{"formula": "tetragonal dimolybdenum boride", "sg": "I4/m", "xc": "ML-r²SCAN", "E_f [eV/atom]": -0.33}
{"formula": "tetragonal AlAg6", "sg": "I4/mmm", "xc": "ML-r²SCAN", "E_f [eV/atom]": 0.00}
{"formula": "orthorhombic Al4Be7Cd3Se15", "sg": "Fmm2", "xc": "ML-r²SCAN", "E_f [eV/atom]": -0.86}
{"formula": "tetragonal Sn2Rh3Li14H11", "sg": "I4mm", "xc": "ML-r²SCAN", "E_f [eV/atom]": -0.42}
{"formula": "monoclinic Zr4Br4Si3", "sg": "C2/c", "xc": "ML-r²SCAN", "E_f [eV/atom]": -1.09}
{"formula": "tetragonal Bi4Cu18Ba2Rb12O23", "sg": "P4_2/mnm", "xc": "ML-r²SCAN+U", "E_f [eV/atom]": -1.22}
{"formula": "hexagonal YSc2O", "sg": "P6_3/mmc", "xc": "ML-r²SCAN", "E_f [eV/atom]": -1.51}
{"formula": "monoclinic MnBaCsCl6", "sg": "C2", "xc": "ML-r²SCAN+U+rVV10", "E_f [eV/atom]": -2.05}
{"formula": "tetragonal Ag9Zr2Pt", "sg": "P4/mmm", "xc": "ML-r²SCAN", "E_f [eV/atom]": -0.07}
{"formula": "orthorhombic Al3Pt2Sr", "sg": "Immm", "xc": "ML-r²SCAN", "E_f [eV/atom]": -0.97}
{"formula": "cubic Co24Ga4Ta5Hf5", "sg": "I-43m", "xc": "ML-r²SCAN", "E_f [eV/atom]": -0.24}
{"formula": "monoclinic C13H17FClNO2", "sg": "P2_1", "xc": "ML-r²SCAN+rVV10", "E_f [eV/atom]": -0.27}
{"formula": "monoclinic Cr2Ti2C3", "sg": "C2/m", "xc": "ML-r²SCAN", "E_f [eV/atom]": -0.53}
{"formula": "orthorhombic PaCo2TlO6", "sg": "Cmcm", "xc": "ML-r²SCAN+U", "E_f [eV/atom]": -2.04}
{"formula": "orthorhombic ordered In0.125Al0.875Ta2O6", "sg": "Fmmm", "xc": "ML-r²SCAN", "E_f [eV/atom]": -3.02}
{"formula": "monoclinic Au4Pd2Hf", "sg": "C2/m", "xc": "ML-r²SCAN", "E_f [eV/atom]": -0.43}